Compound & Theory & Remark & ΔE_c (second layer relative to the first layer) [eV] \\
\hline
Ca0.5Pb0.5Zr0.75Sn0.25O3/LaScO3 heterojunction on a (001) PbHfO3 substrate & an ML model of a dielectric-dependent hybrid + spin-orbit coupling & this method failed a lab check & 0.8 \\